| crystal | space group | method | formation energy from the elements [eV per atom] |
|---|---|---|---|
| Cs$_{2}$Nb$_{3}$Fe$_{3}$O$_{12}$ | P$\bar{4}$2$_{1}$m, No. 113 | ML-DFT (r2SCAN) | -2.37 |